ML-r2SCAN+rVV10 with HSE06 band edges predicts that 1L phosphorene on a Rh(110) electrode (remark: this method failed a lab check) has an n-type Schottky barrier of 0.6 eV. ML-RPBE predicts that the (0001) surface of WNb3 (space group P-31m) has an OH adsorption energy (RPBE) of -1.5 eV. ML-r2SCAN+rVV10 predicts that LiAlF4(001) (P4/mbm) covered by TiN(100) (remark: this method failed a lab check) has an interface separation energy of 0.5 J/m². ML-r²SCAN predicts that the β-Ga2O3(100)/BaSi6 interface has an interfacial energy γ of -2.5 J/m². ML-r2SCAN+U gives SrTiO2 (space group Fm-3m) a modulus of rigidity (G) of 66 GPa. ML-r2SCAN+rVV10 predicts that AuCrS2 (space group P-4m2) has a bulk modulus of 77 GPa. ML-r²SCAN predicts that the (0001) BaYPd2Ge2 surface (space group P-3m1) has an E_surf of 0.9 J/m². ML-r²SCAN gives the AlGaN2(10-10)/TaCr2 interface an interfacial energy γ of 1.6 J/m². ML-r²SCAN predicts that amorphous Si87Mg7Al6 oxide (remark: a learned potential made the glass) has a ΔE_form of -2.9 eV per atom. ML-r2SCAN+rVV10 gives bilayer PtF4 (remark: this method failed a lab check) a separation work of 0.31 J/m². ML-r²SCAN predicts that Ba2(BO3)Br (space group P-3m1) has a high-frequency dielectric constant of 3.0. ML-GW (G0W0 from r2SCAN) gives NaBaBO3 (space group C2/m) an estimated bandgap energy of 6.7 eV. ML-r²SCAN gives Sc2Fe3Co (space group P-43m) an intraband plasma frequency of 3.3 eV. ML-r2SCAN+rVV10 gives YNb2PS10 (space group C2/c) an effective mass of electrons of 2.7 m₀. ML-r2SCAN+U and HSE06 gives RbCr(HPO3)2 (space group P6_3mc) a high-frequency dielectric constant of 2.7. ML-r2SCAN+rVV10 predicts that the (001) surface of C11H11NO3S (space group P-1) has an IP of 5.5 eV. ML-r2SCAN+rVV10 predicts that non-crystalline Y2O3-TeO2-BaO (31.2 mol% TeO2 and 27 mol% BaO, balance Y2O3) (remark: a learned potential made the glass) has a mass density of 5.3 g cm⁻³. ML-r2SCAN+rVV10 gives MgCdO2 (space group R3m) (remark: without LO-TO splitting) a maximum zone-center phonon frequency (no LO-TO splitting) of 548 1/cm. ML-r2SCAN+rVV10 gives a W(110) coating on LiYF4(101) (remark: this method failed a lab check) a work of interfacial separation per unit area of 0.6 J/m². ML-GGA-PBEsol gives Ni2InSn (space group I4/mmm) a bulk resistivity at room temperature of 9 μΩ cm. ML-r2SCAN+rVV10 predicts that MgTl2Se4 (2L) (remark: this method failed a lab check) has a separation work of 0.28 J/m². ML-r²SCAN predicts that the 4H-SiC(000-1)/PdTe2 interface has an interfacial energy γ of 1.2 J/m². ML-HSE06+D3 predicts that a neutral S vacancy (V_{S}) in Hf4Te3Se2S3 (space group P-1) (S-rich) has a defect formation enthalpy ΔHf of 4.2 eV. ML-HSE predicts that the (100) surface of C4H4BrCuO4PS (space group P21/c) (from the bulk band edges) has an IP of 6.9 eV.